# Properties predicted by machine learning for real and hypothetical materials

We ran ML-r2SCAN meta-GGA on a RuAl contact on AlN(0001) and found that its γ_int is 2.54 J m-2.
When the (111) surface of Ca3Sc2Al6CrGa21 (space group C2/m) is calculated with ML-RPBE, the adsorption energy of CO calculated with the RPBE functional is -0.81 eV.
We ran ML-HSE06 + SOC on the In0.25Al0.75As0.75Sb0.25/GaAsSb (Sb fraction 0.75) heterojunction grown on In0.75Al0.25P(001) (remark: this method failed a lab check) and found that its valence band offset Ev(In0.25Al0.75As0.75Sb0.25) − Ev(GaAs0.25Sb0.75) is -0.78 eV.
We ran ML-HSE06 + SOC on the SiGe (Ge fraction 0.1875)/Ge heterojunction grown on Si0.25Ge0.75(110) (remark: this method failed a lab check) and found that its conduction band offset Ec(Ge) − Ec(Si0.8125Ge0.1875) is 0.34 eV.
We ran ML-r2SCAN meta-GGA on a neutral vacant Mn site (VMn) in manganese aluminum silicide (Mn7Al3Si) (space group P-4c2) (manganese-rich environment) and found that its formation enthalpy is 0.96 eV.
We ran ML-r2SCAN+rVV10 on a-Al52C14N4H30 (1.951 g/cc) (remark: a learned potential made the glass) and found that its energy of formation ΔEf is -0.13 eV/atom.
When iridium palladium germanide (Ir2PdGe) (space group Immm) is calculated with ML-r2SCAN meta-GGA, the unscreened plasma frequency is 5.26 eV.
When VMn3Ir4 (space group Pmmm) is calculated with ML-r2SCAN meta-GGA, the shear elastic modulus is 127 GPa.
When europium scandium oxide (EuSc2O4) (space group Pbcn) is calculated with ML-r2SCAN and HSE06, the static εr is 18.7.
We ran ML-r2SCAN+rVV10 on Ga(010) on B-ended Mo2B(001) (CuAl2 structure) (remark: this method failed a lab check) and found that its work of interfacial separation per unit area is 2.68 J m-2.
We ran ML-r2SCAN meta-GGA on amorphous HfSiO4 with a crystalline Ni3Os metal gate (remark: a learned potential made the glass; this method failed a lab check) and found that its effective work function is 4.93 eV.
When tetragonal BaHfN2(001) with a cubic Pd3Sn(100) overlayer is calculated with ML-r2SCAN+rVV10 (remark: this method failed a lab check), the interface separation energy is 1.49 J m-2.